Predictions of a model fitted to DFT for possibly hypothetical materials (not calculations):

## LaBaPt4Si4 in P4/mmm
ML-r2SCAN meta-GGA results
volume: 19.4 Å³/atom

## hexagonal Sr3Ac3Co11Ni11 in P63/mmc
ML-r2SCAN meta-GGA results
remark: probably metallic, and in good metals electrons carry most of the heat
minimum lattice thermal conductivity: 0.765 W/(m K)

## BaCu2PbSeS3 in P1
ML-r2SCAN+rVV10 results
isochoric specific heat at 298 K: 0.289 J/(g K)

## orthorhombic Cs4Ti2In2Hg2Te11 in Pnnm
ML-r2SCAN+rVV10 results
hole mass (along c): 1.16 m_e

## Tl2CrBr4 in I4/mmm
ML-r2SCAN+U+rVV10 results
permittivity at 633 nm (ε1): 3.5

## orthorhombic Ru63Ir in Fmm2
ML-r2SCAN meta-GGA results
reflectance (550 nm): 72.2 %

## cubic In7PdTiO8 in F-43m
ML-r2SCAN meta-GGA results
largest longitudinal e: 0.52 C/m²

## hexagonal ordered Sr0.5Ca0.5Te in P63/mmc
ML-HSE06 hybrid DFT results
estimated least direct gap with spin-orbit coupling: 2.88 eV

## rhombohedral Fr2Cs4Ag6Mo2Se in R-3m
ML-DFT (PBEsol) results
Young's modulus: 16.2 GPa

## rhombohedral Mo2Ta2O11 in R-3m
ML-r2SCAN+rVV10 results
estimated least direct gap: 2.94 eV

## CaRhSn5 in P4/mmm
ML-r2SCAN meta-GGA results
formation energy with spin-orbit coupling: -0.32 eV/atom

## monoclinic TcCu2Sn4 in C2/m
ML-r2SCAN meta-GGA results
cohesive energy with spin-orbit coupling: 3.67 eV/atom